Learned estimates of DFT results for known or invented materials (not calculations).

| crystal | method | remark | modulus of elasticity in tension [GPa] |
|---|---|---|---|
| a-Si₀.₆₂B₀.₂₇Sr₀.₁₁OxNy (N/(N+O) = 0.59) | ML-r2SCAN+rVV10 | a learned potential made the glass | 122 |
| a-Hf₁₆Si₉Te₇₅ | ML-r2SCAN+rVV10 | a learned potential made the glass | 23 |
| a-La₀.₆₁Ti₀.₂₅Hf₀.₁₄O₁.₆₉₅ | ML-r2SCAN+rVV10 | a learned potential made the glass | 94 |
| a-Al₀.₆₃Hf₀.₂Zn₀.₁₇O₁.₅₁₅ | ML-r2SCAN+rVV10 | a learned potential made the glass | 143 |
| B₃₀Co₂₀Fe₃₈Ti₁₂ amorphous alloy | ML-r²SCAN | a learned potential made the glass; the modulus is about 15% above a fully relaxed glass's | 195 |
| a-Ca₀.₄Pb₀.₃₉Zr₀.₁₂Al₀.₀₉O₁.₁₆₅ | ML-r2SCAN+rVV10 | a learned potential made the glass | 53 |
| a-Si₀.₇₁Bi₀.₁₈Ba₀.₁₁O₁.₈ | ML-r2SCAN+rVV10 | a learned potential made the glass | 55 |
| amorphous Co76Ga24 oxide | ML-r2SCAN+rVV10 | a learned potential made the glass | 110 |
| a-Ge₈Sb₂₃Se₆₉ | ML-r2SCAN+rVV10 | a learned potential made the glass | 17 |
| amorphous Si46Al40Hf14 oxide | ML-r2SCAN+rVV10 | a learned potential made the glass | 96 |
| a-Ti₀.₅₇Hf₀.₃₈Mg₀.₀₅O₁.₉₅ | ML-r2SCAN+rVV10 | a learned potential made the glass | 133 |
| amorphous Ge22S15Te55Se8 | ML-r2SCAN+rVV10 | a learned potential made the glass | 19 |
| amorphous Zn72S23W5 oxide | ML-r2SCAN+rVV10 | a learned potential made the glass | 69 |
| a-Hf₀.₅₃Zr₀.₂₆Ge₀.₂₁O₂ | ML-r2SCAN+rVV10 | a learned potential made the glass | 128 |
| glassy HfZrSiOx (Hf:Zr:Si = 66:31:3) | ML-r2SCAN+rVV10 | a learned potential made the glass | 145 |
| amorphous Si80Ba15Al5 oxynitride with 48% N | ML-r2SCAN+rVV10 | a learned potential made the glass | 113 |